# Surrogate-model predictions for real and hypothetical materials (not simulated directly)

* orthorhombic IrCs₂OCl₅ (Cmcm): ML-r2SCAN+rVV10 and HSE06 static dielectric constant 5.61
* film of cubic NdHg(110) on rhombohedral Al₄C₃(0001): ML-r2SCAN+rVV10 with HSE06 band edges (remark: this method failed a lab check; 4f levels left out) electron barrier 0.55 eV
* Al₀.₈In₀.₂O₁.₅/GaSb insulator-semiconductor interface: ML-r2SCAN with hybrid band edges (remark: a learned potential made the glass; this method failed a lab check) electron barrier 1.01 eV
* amorphous Te₀.₇₆As₀.₁₁Ge₀.₀₇Sb₀.₀₆: ML-r2SCAN+rVV10 (remark: a learned potential made the glass) density 5.59 g/cm³
* Fm-3m LuS(100) on F-43m GaSb(110), fit 2: ML-r2SCAN+rVV10 (remark: this method failed a lab check) work of separation 1.07 J/m²
* orthorhombic SiBSe (Imm2): ML-HSE06 with spin-orbit coupling where it matters, over all directions electron effective mass 0.39 m_e
* trigonal SnS₂ (P3̄m1), Ni on the Sn site (Ni_Sn), in the growth that favours it most: ML-r2SCAN+rVV10 with HSE06 band edges (remark: further charges may be stable) formation energy with Fermi level in mid gap 0.91 eV
* cubic CuMnZrHf (F4̄3m): ML-HSE06 predicted band gap 0.00 eV